formula & symmetry & theory & remark & result \\
\hline
interface between PtSi and InP (001) & - & ML-r²SCAN & - & energy per unit interface area 0.69 J m⁻² \\
orthorhombic LaRhAs(100) & Pnma, No. 62 & ML-r²SCAN & - & adsorption energy E$_{ads}$ of O at the r2SCAN level -1.59 eV \\
interface between ZrVSi and Ga$_{2}$AsP (001) & - & ML-r²SCAN & - & energy per unit interface area -0.07 J m⁻² \\
monoclinic LuTa$_{3}$Sn$_{7}$Pt$_{7}$O$_{37}$ & C2/c, No. 15 & ML-r²SCAN & - & high-frequency dielectric constant ε$_{∞}$ 5.83 \\
orthorhombic Cr$_{2}$VBO$_{6}$(121) & Pnma, No. 62 & ML-r²SCAN & - & IP 4.89 eV \\
orthorhombic W$_{4}$Si$_{3}$ & Imm2, No. 44 & ML-GGA-PBEsol & - & formation energy -0.19 eV/atom \\
amorphous Al71Si29 oxynitride with 24% N & - & ML-r²SCAN & a learned potential made the glass & formation energy -2.55 eV/atom \\
cubic La$_{12}$Ni$_{6}$Ge(111) & Im$\bar{3}$, No. 204 & ML-r²SCAN & - & workfunction 2.81 eV \\